# Machine-learning estimates for possibly hypothetical materials

Crystal, Space group, Theory, IP [eV]
(001) monoclinic C₁₅H₁₀BrNO₂ surface, Cc, ML-r2SCAN+rVV10, 5.39
(103) triclinic P₆O₁₁ surface, P1̄, ML-r2SCAN+U+rVV10, 7.10